# Approximate values from a learned model for known or invented materials (not calculations)

We ran ML-r²SCAN, quasi-harmonic to first order on the Ca-Sc-Mn compound CaScMn2 in Pm-3m and found that its direction-averaged linear expansion coefficient αL(300 K) computed with the r2SCAN functional is 16.2 10⁻⁶/K.
When Na4H2S in Pbam is calculated with ML-DFT-r2SCAN, the electron band mass is 0.48 mₑ.
We ran ML-r²SCAN+rVV10 with HSE06 band edges on monolayer PtSe2 on Ag(110) (remark: this method failed a lab check) and found that its φBn is 0.70 eV.
When scandium trialuminide (111) on Si-terminated lanthanum oxyorthosilicate (010) is calculated with ML-r²SCAN+rVV10 (remark: this method failed a lab check), the work of interfacial separation per unit area is 0.96 J/m2.